Surrogate-model predictions

Q: What does ML-estimated r²SCAN+rVV10 give for a δ-Ni₂Si (100)/cubic Si (110) stack (remark: this method failed a lab check: work of separation)?
A: The work per unit area to separate the interface into two free surfaces is 3.57 J/m².

Task: estimate the ML-estimated r²SCAN+rVV10 result for Fd-3m MgCu2(100) on I41/amd Zr9S2(001).
Answer: work per unit area to separate the interface into two free surfaces 3.16 J/m²

Q: What does ML-estimated r²SCAN+rVV10 give for P-3m1 Sc2C(0001) on Fd-3m YNi2(111)?
A: The work per unit area to separate the interface into two free surfaces is 2.54 J/m².

Q: What does ML-estimated r²SCAN+rVV10 give for a fcc Cu (111)/orthorhombic MgGeN₂ (120) stack (remark: this method failed a lab check: work of separation)?
A: The work per unit area to separate the interface into two free surfaces is 2.03 J/m².

Task: estimate the ML-estimated r²SCAN+rVV10 result for a cubic Pd₃Sn (111)/tetragonal Ta₂Ni (211) stack.
Answer: work per unit area to separate the interface into two free surfaces 4.02 J/m²

Q: What does ML-estimated r²SCAN+rVV10 give for a cubic Si (110)/orthorhombic Sb₂S₃ (101) stack?
A: The work per unit area to separate the interface into two free surfaces is 1.34 J/m².

Q: What does ML-estimated r²SCAN+rVV10 give for a monoclinic TiS₃ (001)/zinc-blende AlSb (110) stack?
A: The work per unit area to separate the interface into two free surfaces is 0.39 J/m².

Task: estimate the ML-estimated r²SCAN+rVV10 result for MoN (101̄0) covered by Ce (111) (remark: this method has passed no lab check, and failed one on pairs that react).
Answer: reversible work per unit area to separate the interface into two free surfaces 3.16 J/m²

Task: estimate the ML-estimated r²SCAN+rVV10 result for a rhombohedral ZrCl₂ (0001)/TiO₂ (110) [P4₂/mnm] stack.
Answer: work per unit area to separate the interface into two free surfaces 0.32 J/m²

Task: estimate the ML-estimated r²SCAN+rVV10 result for a rutile RuO₂ (101)/tetragonal V₃B₂ (110) stack.
Answer: work per unit area to separate the interface into two free surfaces 5.66 J/m²

Q: What does ML-estimated r²SCAN+rVV10 give for a cubic HoTl (111)/trigonal Pr₂O₂Se (0001) stack (remark: this method failed a lab check: work of separation)?
A: The work per unit area to separate the interface into two free surfaces is 1.32 J/m².

Q: What does ML-estimated r²SCAN+rVV10 give for P6222 NbGe2(10-10) on Pm-3m BaNbO3(100)?
A: The work per unit area to separate the interface into two free surfaces is 2.1 J/m².